These calculated values have been blurred a little, so none is exact

diamond cubic Si (Fd-3m, #227), B–Bi complex (B(Si)–Bi(Si)) by approximate HSE06 → binding energy (> 0 is attractive) for neutral pair from neutral constituents 2.23 eV
beta-Ga2O3, In–vacancy complex (In(Ga)–Va(Ga)) by approximate HSE06 (remark: In_Ga–v_Ga can rearrange into a lower defect; v_Ga can rearrange into a lower defect) → binding energy (> 0 is attractive) for In(Ga)⁰ + Va(Ga)⁰ ⇌ (In(Ga)–Va(Ga))⁰ -0.44 eV
α-GaN, Fe–Li complex (Fe(Ga)–Li(i)) by approximate HSE06 → binding energy (> 0 is attractive) for Fe(Ga)⁻¹ + Li(i)⁺¹ ⇌ (Fe(Ga)–Li(i))⁰ 1.07 eV